Surrogate-model predictions

compound, symmetry, case, method, remark, result
zinc-blende SiGe, "F-43m, #216", "As atom occupying a Si lattice site paired with interstitial Fe, ordered alloy phase", ML-estimated HSE06 hybrid DFT, shallow levels aren't counted, transition level above valence band (+2/+1) 0.14 eV
GaN, -, Fe atom occupying a Ga lattice site paired with a Zr atom occupying a Ga lattice site, surrogate HSE06 hybrid DFT, -, binding energy (positive if they attract) (Fermi level at mid-gap) 0.09 eV
monoclinic ZrO2, -, La atom occupying a Zr lattice site paired with interstitial Li, ML-HSE06 hybrid DFT, -, binding energy (positive if they attract) (La_Zr(-1) + Li_i(0) → La_Zr–Li_i(-1)) 0.21 eV
zircon (ZrSiO4), -, Ga atom occupying a Si lattice site paired with a Se atom occupying an O lattice site, estimated HSE06 hybrid DFT, -, binding energy (positive if they attract) (Ga_Si(-1) + Se_O(+1) → Ga_Si–Se_O(0)) 0.88 eV
2H-MoS2, "P6_3/mmc, #194", B atom occupying a Mo lattice site paired with a Zr atom occupying a Mo lattice site, estimated HSE06 hybrid DFT, shallow levels aren't counted, transition level above valence band (-1/-2) 0.32 eV
CdTe, -, "interstitial Re (Re_i) diffusion, charge state +1", ML-HSE06 hybrid DFT, -, migration barrier 1.08 eV
baddeleyite-type HfO2, -, N atom occupying an O lattice site paired with a Hf vacancy, surrogate HSE06 hybrid DFT, shallow levels aren't counted, transition level above valence band (-3/-5) 3.26 eV
ZnS, F-43m, "Mo migration by the interstitial mechanism, zinc-blende, charge +2", estimated r2SCAN meta-GGA, -, migration barrier 1.04 eV
c-In2O3, -, Si atom occupying an O lattice site paired with a Te atom occupying an O lattice site, surrogate HSE06 hybrid DFT, -, binding energy (positive if they attract) (Si_O(0) + Te_O(0) → Si_O–Te_O(0)) 1.12 eV
beta-Ga2O3, C2/m, interstitial Cl next to interstitial F, surrogate HSE06 hybrid DFT, shallow levels aren't counted, transition level above valence band (-1/-2) 3.89 eV
diamond-cubic Ge, Fd-3m, "interstitial Mn next to interstitial vanadium (V, which isn't a vacancy)", ML-predicted HSE06 hybrid DFT, -, binding energy (positive if they attract) (Mn_i(+1) + vanadium_i(+1) → Mn_i–vanadium_i(+2)) 0.67 eV
InGaZnO4, "P2/m, #10", "Ag atom occupying a Zn lattice site paired with a Sn atom occupying an In lattice site, ordered alloy phase", ML-estimated HSE06 hybrid DFT, shallow levels aren't counted, transition level above valence band (+2/+1) 0.02 eV
alpha-quartz SiO2, -, interstitial H paired with interstitial vanadium, surrogate HSE06 hybrid DFT, -, binding energy (positive if they attract) (H_i(+1) + vanadium_i(+2) → H_i–vanadium_i(+3)) -1.65 eV
β-Si3N4, P63/m, B on Si's site next to Re on Si's site, ML-predicted HSE06 hybrid DFT, -, binding energy (positive if they attract) (B_Si(-1) + Re_Si(-2) → B_Si–Re_Si(-3)) -0.72 eV
AlN, -, B atom occupying an Al lattice site paired with interstitial Li, ML-estimated HSE06 hybrid DFT, -, binding energy (positive if they attract) (Fermi level at the conduction band's bottom) 1.14 eV
ZnTe, F-43m, "F migration by the interstitial mechanism, zinc-blende, charge +1", surrogate r2SCAN meta-GGA, -, migration barrier 0.81 eV
GeO2, P42/mnm, "W migration by the vacancy mechanism, rutile, on Ge's site, paired with a vacancy of Ge, charge -2", surrogate r2SCAN meta-GGA, -, migration barrier 3.33 eV
theta-Al2O3, -, Hf atom occupying an Al lattice site paired with a Zr atom occupying an Al lattice site, ML-HSE06 hybrid DFT, shallow levels aren't counted, transition level above valence band (-1/-2) 6.33 eV
4H-SiC, -, S atom occupying a Si lattice site paired with interstitial Cr, estimated HSE06 hybrid DFT, shallow levels aren't counted, transition level above valence band (+2/+1) 1.42 eV
HfZrO4, "Pc, #7", "Sr atom occupying a Hf lattice site paired with a W atom occupying a Hf lattice site, ordered alloy phase", ML-estimated HSE06 hybrid DFT, -, binding energy (positive if they attract) (Sr_Hf(-2) + W_Hf(0) → Sr_Hf–W_Hf(-2)) 0.12 eV
AlAs, -, interstitial Mn paired with interstitial Na, estimated HSE06 hybrid DFT, -, binding energy (positive if they attract) (between neutral defects) 0.24 eV
ZnSe, -, "interstitial Cr (Cr_i) diffusion, charge state +2", estimated r2SCAN meta-GGA, -, migration barrier 0.68 eV
HfSiO4, "I4_1/amd, #141", C atom occupying a Si lattice site paired with a Na atom occupying a Hf lattice site, ML-HSE06 hybrid DFT, shallow levels aren't counted, transition level above valence band (-2/-3) 2.19 eV
diamond cubic Si, Fd-3m, S on Si's site next to interstitial Fe, surrogate HSE06 hybrid DFT, -, binding energy (positive if they attract) (between neutral defects) 0.96 eV
BN, F-43m, Ca on B's site next to Ga on B's site, ML-HSE06 hybrid DFT, shallow levels aren't counted, transition level above valence band (0/-1) 1.52 eV
InP, -, As atom occupying an In lattice site paired with a La atom occupying an In lattice site, estimated HSE06 hybrid DFT, -, binding energy (positive if they attract) (between neutral defects) 0.34 eV
zinc-blende GaAs, F-43m, Ta on Ga's site next to interstitial Co, estimated HSE06 hybrid DFT, shallow levels aren't counted, transition level above valence band (+2/+1) 0.48 eV
2H-WS2, "P6_3/mmc, #194", Ti atom occupying a W lattice site paired with interstitial Fe, ML-estimated HSE06 hybrid DFT, -, binding energy (positive if they attract) (Fermi level at mid-gap) 1.65 eV
Cu2O, Pn-3m, "Ta migration by the interstitial mechanism, cuprite, charge +2", ML-predicted r2SCAN meta-GGA, -, migration barrier 0.82 eV
cubic diamond (C), -, interstitial C paired with interstitial F, ML-HSE06 hybrid DFT, -, binding energy (positive if they attract) (between neutral defects) 3.95 eV
Nb, -, V_Nb-mediated P_Nb diffusion, ML-estimated r2SCAN meta-GGA, -, migration barrier 1.06 eV
bixbyite Sc2O3, -, "interstitial F (F_i) diffusion, charge state +1", ML-predicted HSE06 hybrid DFT, -, migration barrier 2.61 eV